Surrogate-model predictions

C (Fd-3m), interstitial Cr next to interstitial H; estimated HSE06 hybrid DFT; association energy (> 0 is attractive) for (Cr_{i}–H_{i})^{•} formed from Cr_{i}^{•} + H_{i}^{×} 2.9 eV
hexagonal La2O3 (P-3m1), Ti dopant on a La site next to the O self-interstitial; ML-estimated HSE06 hybrid DFT; association energy (> 0 is attractive) for (Ti_{La}–O_{i})′ formed from Ti_{La}^{•} + O_{i}′′ 1.09 eV
wurtzite BeO (P63mc), interstitial Ta diffusion, neutral; surrogate r2SCAN meta-GGA; migration barrier 1.43 eV
diamond-cubic Ge, substitutional Be dopant next to a substitutional P dopant; estimated HSE06 hybrid DFT; association energy (> 0 is attractive) for neutral defects 1.49 eV
sinoite (Si2N2O), Ag dopant on a Si site next to an Y dopant on a Si site; surrogate HSE06 hybrid DFT; association energy (> 0 is attractive) for EF = Ev + Eg/2 -0.56 eV
ZrSiO4 (I41/amd), C dopant on a Si site next to a Na dopant on a Zr site; ML-predicted HSE06 hybrid DFT (remark: shallow levels aren't counted); (-2/-3) thermodynamic transition level above the valence band edge 2.11 eV
ZnSe (F-43m), Ge migration by the interstitial mechanism, zinc-blende, charge 0; surrogate HSE06 hybrid DFT; migration barrier 0.68 eV
AlAs (F-43m), Mo migration by the interstitial mechanism, zinc-blende, charge +1; ML-predicted HSE06 hybrid DFT; migration barrier 1.48 eV
beta-Si3N4 (P63/m), Cd on Si's site next to Mg on Si's site; ML-estimated HSE06 hybrid DFT (remark: shallow levels aren't counted); (-3/-4) thermodynamic transition level above the valence band edge 3.07 eV
TiO2 (P42/mnm), P migration by the vacancy mechanism, rutile, on Ti's site, paired with a vacancy of Ti, charge -3; ML-estimated r2SCAN meta-GGA; migration barrier 1.89 eV
diamond cubic Si, Cu in an interstitial position next to Cu in an interstitial position; ML-estimated HSE06 hybrid DFT (remark: shallow levels aren't counted); (+1/0) thermodynamic transition level above the valence band edge 0.67 eV
HfSiO4 (I41/amd), Mg on Hf's site next to O on Si's site; ML-predicted HSE06 hybrid DFT; association energy (> 0 is attractive) for (Mg_{Hf}–O_{Si})′′′′′′ formed from Mg_{Hf}′′ + O_{Si}′′′′ -1.96 eV
alpha-Al2O3 (R-3c), Fe on Al's site next to Hf on Al's site; estimated HSE06 hybrid DFT; association energy (> 0 is attractive) for EF = Ev + Eg/2 0.81 eV
wurtzite GaN, C dopant on a N site next to F in an interstitial position; estimated HSE06 hybrid DFT (remark: shallow levels aren't counted); (+2/0) thermodynamic transition level above the valence band edge 0.92 eV
HfZrO4 (Pc), C dopant on a Zr site next to a W dopant on a Zr site, ordered alloy structure; ML-predicted HSE06 hybrid DFT; association energy (> 0 is attractive) for (C_{Zr}–W_{Zr})^{×} formed from C_{Zr}^{×} + W_{Zr}^{×} 0.48 eV
o-HfO2 (Pca21), Sr dopant on a Hf site next to a W dopant on a Hf site; ML-predicted HSE06 hybrid DFT (remark: shallow levels aren't counted); (-5/-6) thermodynamic transition level above the valence band edge 5.67 eV
wurtzite ZnO (P63mc), Sn dopant on a Zn site next to Ni in an interstitial position; ML-estimated HSE06 hybrid DFT; association energy (> 0 is attractive) for (Sn_{Zn}–Ni_{i})^{×} formed from Sn_{Zn}^{•} + Ni_{i}^{×} + e⁻ 0.54 eV
monoclinic ZrO2 (P21/c), I dopant on an O site next to H in an interstitial position; estimated HSE06 hybrid DFT; association energy (> 0 is attractive) for (I_{O}–H_{i})′′ formed from I_{O}′ + H_{i}′ 0.33 eV
BN (F-43m), Ge on B's site next to interstitial vanadium (V, which isn't a vacancy); ML-predicted HSE06 hybrid DFT; association energy (> 0 is attractive) for (Ge_{B}–vanadium_{i})^{••} formed from Ge_{B}^{•} + vanadium_{i}^{•} -0.17 eV
alpha-quartz SiO2, Ca dopant on a Si site next to a Zn dopant on a Si site; surrogate HSE06 hybrid DFT; association energy (> 0 is attractive) for neutral defects 2.95 eV
rutile SnO2 (P42/mnm), P dopant on an O site next to an O vacancy; estimated HSE06 hybrid DFT (remark: shallow levels aren't counted); (+5/+3) thermodynamic transition level above the valence band edge 0.91 eV
zincblende SiGe, Cr in an interstitial position next to Fe in an interstitial position, ordered alloy structure; ML-predicted HSE06 hybrid DFT; association energy (> 0 is attractive) for (Cr_{i}–Fe_{i})^{••} formed from Cr_{i}^{•} + Fe_{i}^{•} 0.26 eV
AlN (P63mc), Mn migration by the interstitial mechanism, wurtzite, charge +3; ML-HSE06 hybrid DFT; migration barrier 2.26 eV
cubic InP (F-43m), Cl dopant on a P site next to a P vacancy; estimated HSE06 hybrid DFT; association energy (> 0 is attractive) for (Cl_{P}–V_{P})^{×} formed from Cl_{P}^{•} + V_{P}′ 0.77 eV